Surrogate-model predictions

{"compound": "NiSi₂(110) [Fm-3m] covered by FePt(100) [P4/mmm]", "method": "ML-estimated r²SCAN+rVV10", "separation work [J m⁻²]": 3.91}
{"compound": "NbTe₂(10-1) [C2/m] covered by TaSb₂(20-1) [C2/m]", "method": "ML-estimated r²SCAN+rVV10", "separation work [J m⁻²]": 0.7}
{"compound": "K₂SO₄(001) [Pnma] covered by PtSi(100) [Pnma]", "method": "ML-estimated r²SCAN+rVV10", "remark": "this method failed a lab check: work of separation", "separation work [J m⁻²]": 0.69}
{"compound": "Mg₃P₂(110) [Ia-3] covered by Na(110) [Im-3m]", "method": "ML-estimated r²SCAN+rVV10", "remark": "this method failed a lab check: work of separation", "separation work [J m⁻²]": 0.66}